Surrogate-model predictions

AlB2-type ThNi2 (0001) covered by pyrite-type PdAs2 (111) by ML-r²SCAN+rVV10 → work of separation 3.77 J/m²
D022 NbGa3 (101) covered by CaCu5-type YCo5 (10-10) by ML-r²SCAN+rVV10 → work of separation 3.98 J/m²
cubic SrCl2 (110) covered by cubic PbS (100) by ML-r²SCAN+rVV10 → work of separation 0.37 J/m²
enargite Cu3AsS4 (010) covered by orthorhombic Pt3Ge2 (001) by ML-r²SCAN+rVV10 (remark: this method failed a lab check: work of separation) → work of separation 0.9 J/m²